Surrogate-model predictions for possibly hypothetical materials (not simulated directly)

compound & space group & functional & remark & result \\
\hline
LaSiC$_{6}$ & P$\bar{1}$ & ML-r²SCAN & - & energy of formation -0.13 eV/atom \\
cubic TiN (100) on top of tetragonal PdS (001) & - & ML-r²SCAN+rVV10 & this method failed a lab check & work of separation 1.56 J/m² \\
Se$_{2}$SnSb & Cmcm & ML-GGA-PBEsol & - & predicted band gap 0.00 eV \\
CuGaAl$_{4}$O$_{8}$ & F$\bar{4}$3m & ML-r²SCAN & - & mean electron mass 0.40 m_e \\